Rough figures, taken from calculations and perturbed at random

| crystal | case | functional | result |
|---|---|---|---|
| polar orthorhombic HfO2 | first-neighbour pair formed by the V_O defect and one La atom in place of a host Hf atom | approximate HSE06 | binding energy (positive if they attract) (La_Hf(-1) + v_O(+2) → La_Hf–v_O(+1)) 1.5 eV |
| wurtzite GaN | Mn on the Ga sublattice and a single S atom replacing N side by side | approximate HSE06 | defect-pair binding energy for Mn_Ga(-1) + S_N(+1) → Mn_Ga–S_N(0) 0.66 eV |